Rough figures, taken from calculations and perturbed at random.

If you need the hole barrier for a Pt2Si3(0001)/ZnSnP2(110) Schottky contact (remark: this method failed a lab check: a barrier's change between two metals on one substrate), approximate r²SCAN+rVV10 with HSE06 band edges gives about 0.49 eV.
The table lists the approximate r²SCAN with HSE06 band edges hole barrier for an Au/β-Ga2O3(010) Schottky junction (remark: this method failed its lab check) as 2.86 eV.
The approximate r²SCAN with hybrid band edges result for the hole barrier of an a-Si0.9Hf0.1O2/ML WS2 gate stack (remark: a learned potential made the glass; this method failed its lab check) is 4.4 eV.
Approximate r²SCAN+rVV10 with HSE06 band edges hole barrier for monolayer MoTe2 on Td-MoTe2 (remark: this method failed a lab check: a barrier's change between two contacts, against spectra): 0.2 eV.
The approximate r²SCAN+rVV10 with HSE06 band edges hole barrier for a Ta2C(10-10)/Bi2Ti4O11(100) Schottky contact (remark: this method failed a lab check: a barrier's change between two metals on one substrate) is 3.0 eV.
As for a HfN(100)/CaCl2(100) Schottky contact (remark: this method failed a lab check: a barrier's change between two metals on one substrate), the hole barrier with approximate r²SCAN+rVV10 with HSE06 band edges comes out at 5.02 eV.
